ML-HSE06 gives monoclinic Hg3In2Te6 (#5) an ε∞ of 10.0.

ML-r2SCAN gives cubic NaCa6Sn4PF10 (#225) an ε∞ of 6.48.

ML-r2SCAN and r2SCAN+rVV10 gives orthorhombic SrYCuSeS2 (#63) an ε∞ of 6.04.

ML-r2SCAN+U+rVV10 and HSE06 gives monoclinic VCl2 (#8) an ε∞ of 3.37.

ML-HSE06 gives triclinic ZrMo6S8 (#2) an ε∞ of 14.1.

ML-HSE06 gives triclinic Zr4Mo7TeO32 (#1) an ε∞ of 3.59.

ML-r2SCAN+U and HSE06 gives orthorhombic RbFeCl4 (#63) an ε∞ of 2.77.

ML-r2SCAN and r2SCAN+rVV10 predicts that LaCuSnS3 (R32) has an ε∞ of 8.9.

ML-HSE06 gives orthorhombic Ba2SiGeS6 (#72) an ε∞ of 4.43.

ML-r2SCAN+U and HSE06 predicts that monoclinic MgInTiCl6 (#9) has an ε∞ of 3.35.

ML-r2SCAN predicts that rhombohedral BaIn2As2O7 (#155) has an ε∞ of 3.14.

ML-r2SCAN predicts that triclinic Zn3In2O6 (#1) has an optical dielectric constant calculated with r2SCAN of 4.42.

ML-r2SCAN gives tetragonal NH4In8(AsH4)Cl10 (#81) an optical dielectric constant calculated with r2SCAN of 5.10.

ML-r2SCANh predicts that monoclinic TlLa2AlTa2O10 (#15) has an ε∞ of 4.15.

ML-r2SCAN gives triclinic K4Eu2UGe4O16 (#2) an optical dielectric constant calculated with r2SCAN of 3.22.

ML-r2SCAN predicts that MgAl2SnP4 (Pc) has an optical dielectric constant calculated with r2SCAN of 7.91.

ML-r2SCAN predicts that BaSrY2S5 (Pbam) has an optical dielectric constant calculated with r2SCAN of 5.33.

ML-r2SCAN predicts that Ca2GaSbS6 (P21/c) has an ε∞ of 7.66.

ML-r2SCAN gives Sr2OF2 (Ibca) an ε∞ of 2.51.

ML-r2SCAN gives SrLu2Hf4S12 (C2/m) an optical dielectric constant calculated with r2SCAN of 5.71.

ML-r2SCAN gives ZnIn3PSe4 (P1) an optical dielectric constant calculated with r2SCAN of 7.24.

ML-r2SCAN+rVV10 and HSE06 predicts that tetragonal SiPd3Au2S9 (#132) has an ε∞ of 8.0.

ML-r2SCAN and r2SCAN+rVV10 predicts that monoclinic Ag2GaAlTe4 (#4) has an ε∞ of 8.6.

ML-r2SCAN gives monoclinic NaAuO2 (#12) an optical dielectric constant calculated with r2SCAN of 4.58.

ML-r2SCAN gives tetragonal CuGa6AsS5 (#106) an ε∞ of 7.51.

ML-HSE06 predicts that CaYNbO5 (C2/c) has an ε∞ of 3.68.

ML-r2SCAN gives orthorhombic K3Ag3P2O8 (#62) an optical dielectric constant calculated with r2SCAN of 3.07.

ML-r2SCAN gives monoclinic Ba(BrO3)2 (#15) an ε∞ of 2.94.

ML-HSE06 gives monoclinic Sn2Ta2O7 (#13) an ε∞ of 5.06.

ML-HSE06 predicts that orthorhombic Ca2TiGe2O8 (#25) has an ε∞ of 3.25.

ML-r2SCAN predicts that Li3NiO3 (Pnnm) has an optical dielectric constant calculated with r2SCAN of 4.37.

ML-r2SCAN gives Er2HgS4 (Pnma) an optical dielectric constant calculated with r2SCAN of 6.13.